Estimated by a model fitted to DFT

Task: estimate the estimated HSE06 result for a single Co interstitial and Cd at a site normally held by Ga side by side in β-Ga2O3 (remark: shallow levels aren't counted).
Answer: +2/+1 thermodynamic level (from VBM) 0.38 eV

Task: estimate the estimated HSE06 result for an interstitial F atom adjacent to the C_Sc substitutional defect in bixbyite Sc2O3 (remark: shallow levels aren't counted).
Answer: (+2/+1) level measured from the valence band maximum 0.44 eV

Q: What does surrogate HSE06 give for a single C atom replacing O directly beside Zn at a site normally held by Si in alpha-quartz SiO2 (P3221) (remark: shallow levels aren't counted)?
A: The E(-2/-3) − E_VBM is 6.63 eV.

Q: What does estimated HSE06 give for substitutional F on the O site paired with As substituting for O at nearest-neighbour distance in rock-salt MgO (remark: shallow levels aren't counted)?
A: The thermodynamic +2/+1 level above the valence band is 1.83 eV.

Q: What does ML-HSE06 give for Sc on the Hf site next to W substituting for Hf in polar orthorhombic HfO2 (remark: shallow levels aren't counted)?
A: The -4/-5 level relative to the VBM is 5.54 eV.

Q: What does estimated HSE06 give for a Li_i interstitial beside a Li_i interstitial in C (Fd-3m) (remark: shallow levels aren't counted)?
A: The +2/+1 level relative to the VBM is 2.71 eV.

Task: estimate the surrogate HSE06 result for interstitial Be with interstitial Be as its nearest neighbour in α-GaN (remark: shallow levels aren't counted).
Answer: ε(+4/+2) above the valence band maximum 2.53 eV

Q: What does estimated HSE06 give for Sc replacing Si complexed with vanadium replacing C in 4H-carborundum (remark: shallow levels aren't counted)?
A: The E(−/0) - E_VBM is 2.52 eV.

Q: What does ML-predicted HSE06 give for Mg on Si's site next to Sr on Si's site in zircon, ZrSiO4 (remark: shallow levels aren't counted)?
A: The position of the -3/-4 level above the VBM is 3.18 eV.

Task: estimate the surrogate HSE06 result for a vacancy left by a missing O atom and Ta substituting for Be side by side in wurtzite BeO (P63mc) (remark: shallow levels aren't counted).
Answer: transition level above valence band (-2/-3) 8.04 eV

Q: What does surrogate HSE06 give for the Ga_O-Ta_Hf complex in Hf0.5Zr0.5O2 in hafnia's polar orthorhombic form, with Hf and Zr in alternate (001) planes (remark: shallow levels aren't counted)?
A: The energy of the -4/-6 transition above the valence band top is 5.52 eV.

Q: What does ML-predicted HSE06 give for the 1NN complex of a single N atom replacing O with Ni at an interstitial site in tetragonal GeO2 (remark: shallow levels aren't counted)?
A: The 0/-1 ionization level above the VBM is 3.57 eV.

Task: estimate the ML-predicted HSE06 result for a vacancy left by a missing W atom and one Cl atom in place of a host S atom on neighbouring sites in bulk 2H-WS2 (remark: shallow levels aren't counted).
Answer: ε(-1/-2) above the valence band maximum 0.95 eV

Q: What does ML-predicted hybrid DFT (HSE06) give for C on O's site next to interstitial vanadium (V, which isn't a vacancy) in bixbyite In2O3 (Ia-3) (remark: shallow levels aren't counted)?
A: The (+3/+5) charge transition level above the VBM is 1.41 eV.

Q: What does estimated HSE06 give for the P_La substitutional defect with interstitial O as its nearest neighbour in hexagonal La2O3 (remark: shallow levels aren't counted)?
A: The E(+4/+2) − E_VBM is 0.68 eV.

Q: What does ML-HSE06 give for C on B's site next to Ti on B's site in zinc-blende BN (remark: shallow levels aren't counted)?
A: The transition level above valence band (+2/+1) is 2.86 eV.

Task: estimate the surrogate HSE06 result for the nearest-neighbour configuration of the N-on-As substitution and Ge at a site normally held by Al in zinc-blende AlAs (remark: shallow levels aren't counted).
Answer: transition level above valence band (+1/0) 1.73 eV

Task: estimate the surrogate HSE06 result for Lu on Ge's site next to Ta on Si's site in zinc-blende SiGe (F-43m) (an ordered alloy) (remark: shallow levels aren't counted).
Answer: transition level for +1/0 relative to the VBM 0.08 eV

Q: What does estimated HSE06 give for the As_Si-Cu_i complex in diamond cubic Si (Fd-3m) (remark: shallow levels aren't counted)?
A: The transition level for +2/+1 relative to the VBM is 0.57 eV.

Q: What does ML-estimated HSE06 give for a Cu_Sn substitution paired with In in place of one Sn atom in rutile SnO2 (remark: shallow levels aren't counted)?
A: The -1/-2 ionization level above the VBM is 1.41 eV.

Q: What does ML-predicted HSE06 give for C on the Ge site paired with Te on the Ge site in germanium (remark: shallow levels aren't counted)?
A: The transition level for +1/0 relative to the VBM is 0.5 eV.

Q: What does estimated HSE06 give for S substituting for O next to Sn on the Al site in sapphire (Al2O3) (remark: shallow levels aren't counted)?
A: The ε(+5/+3) above the valence band maximum is 0.09 eV.

Q: What does surrogate HSE06 give for Ga substituting for As adjacent to interstitial Cr in zinc-blende GaAs (remark: shallow levels aren't counted)?
A: The transition level above valence band (0/-1) is 0.99 eV.

Q: What does ML-HSE06 give for Se on O's site next to Ti on Zr's site in monoclinic ZrO2 (P21/c) (remark: shallow levels aren't counted)?
A: The ε(+2/0) referenced to the valence band edge is 1.76 eV.